# Estimates from a network trained on simulations for known or invented materials (not first-principles results)

[ML-DFT-r2SCAN] SnBe2 (Fd-3m): interband ε2 (3 eV) = 20